Estimated by a model fitted to DFT

hexagonal Sc₅Ge₃(0001) on top of monoclinic Ni₃Sn₄(201̄); ML-estimated r2SCAN+rVV10; W_sep 2.6 J/m2
orthorhombic AlGaN₂(110) [wurtzite (10-10)] on top of orthorhombic BaCu₂Se₂(001); ML-estimated r2SCAN+rVV10; W_sep 1.3 J/m2
orthorhombic Ti₆Ge₅(010) on top of cubic lutetium monosulfide (100); ML-estimated r2SCAN+rVV10; W_sep 1.9 J/m2
cubic cobalt aluminate (111) on top of wurtzite-derived Zn₂PN₃(100); ML-estimated r2SCAN+rVV10; W_sep 1.3 J/m2
WC-type zirconium monotelluride (101̄0) on top of bcc tantalum(100); ML-estimated r2SCAN+rVV10; W_sep 1.8 J/m2
α-V₂C(111) on top of hexagonal Pt₂Ge(101̄1); ML-estimated r2SCAN+rVV10; W_sep 4.3 J/m2
P63/mmc Ti2AlC(0001) on R-3c Ni3C(10-14); ML-estimated r2SCAN+rVV10; W_sep 5.1 J/m2
cubic AuZn(100) on top of rutile ruthenium dioxide (101); ML-estimated r2SCAN+rVV10; W_sep 2.2 J/m2
hexagonal zirconium(0001) on top of cubic vanadium dihydride (111); ML-estimated r2SCAN+rVV10; W_sep 3.2 J/m2
P63/mmc Mg(0001) on I-42d CuAlS2(101); ML-estimated r2SCAN+rVV10 (remark: this method failed a lab check: work of separation); W_sep 0.7 J/m2
fcc aluminum(111) on top of hexagonal Sc₅Ge₃(0001); ML-estimated r2SCAN+rVV10; W_sep 2.1 J/m2
Pm-3m TlCl(100) on Fm-3m HoN(100); ML-estimated r2SCAN+rVV10; W_sep 0.4 J/m2
fcc gold(111) on top of tetragonal barium orthoplumbate (001); ML-estimated r2SCAN+rVV10 (remark: this method failed a lab check: work of separation); W_sep 0.8 J/m2
Pna21 CdP2(100) on Pm-3m CsAu(100); ML-estimated r2SCAN+rVV10; W_sep 0.7 J/m2
Fm-3m Au(111) on Cmc21 K2Se3(100); ML-estimated r2SCAN+rVV10 (remark: this method failed a lab check: work of separation); W_sep 0.8 J/m2
Pm-3m RbHgF3(110) on Pnma SrHfO3(001); ML-estimated r2SCAN+rVV10; W_sep 1.9 J/m2
P21/m TaSe3(10-2) on I4/mcm BaTe2(112); ML-estimated r2SCAN+rVV10 (remark: this method failed a lab check: work of separation); W_sep 0.4 J/m2
rhombohedral RbTbSe₂(112̄0) on top of trigonal SrMg₂Sb₂(0001); ML-estimated r2SCAN+rVV10; W_sep 0.7 J/m2
Pm-3m YbHg(110) on I41/a CaZnF4(001); ML-estimated r2SCAN+rVV10 (remark: this method failed a lab check: work of separation); W_sep 1.4 J/m2
trigonal hafnium ditelluride (0001) on top of cubic Sc₃InN(111); ML-estimated r2SCAN+rVV10; W_sep 1.1 J/m2
orthorhombic GeAsSe(001) on top of scheelite-type CaZnF₄(001); ML-estimated r2SCAN+rVV10; W_sep 0.4 J/m2
fcc aluminum(111) on top of cubic barium stannate (100); ML-estimated r2SCAN+rVV10 (remark: this method failed a lab check: work of separation); W_sep 2 J/m2
P-43m Cu3TaTe4(100) on Fm-3m Ba2MgWO6(100); ML-estimated r2SCAN+rVV10; W_sep 1 J/m2
Cmcm YGe3(010) on P-3m1 Ho2O2Se(0001); ML-estimated r2SCAN+rVV10 (remark: this method failed a lab check: work of separation); W_sep 1.6 J/m2
Fm-3m LuS(100) on Im-3m K(100); ML-estimated r2SCAN+rVV10; W_sep 0.3 J/m2
bcc vanadium(100) on top of cubic zirconium oxysulfide (100); ML-estimated r2SCAN+rVV10 (remark: this method failed a lab check: work of separation); W_sep 2.9 J/m2
rock-salt holmium monosulfide (100) on top of MAX-phase Ti₂GaN(0001); ML-estimated r2SCAN+rVV10; W_sep 2.3 J/m2
P63/mmc Cd(0001) on P-1 CaGe2O5(10-1); ML-estimated r2SCAN+rVV10 (remark: this method failed a lab check: work of separation); W_sep 0.8 J/m2
tetragonal copper zinc germanium selenide (103) on top of cubic cesium chloride (110); ML-estimated r2SCAN+rVV10; W_sep 0.3 J/m2
Cmcm ScGe(001) on P4bm Ba2TiSi2O8(110); ML-estimated r2SCAN+rVV10 (remark: this method failed a lab check: work of separation); W_sep 1.6 J/m2
monoclinic niobium triselenide (001) on top of 4H silicon carbide (112̄0); ML-estimated r2SCAN+rVV10 (remark: this method failed a lab check: work of separation); W_sep 0.9 J/m2
P63/mcm Nb5N6(10-10) on Fm-3m HfB12(100); ML-estimated r2SCAN+rVV10; W_sep 4.2 J/m2